Surrogate-model predictions for materials that may not exist (not simulated directly):

We ran ML-r2SCAN+U on MgSc2O4 (space group P4122, No. 91) (at 300 K) and found that its phonon thermal conductivity of the isotopically pure crystal is 18.3 W m⁻¹ K⁻¹.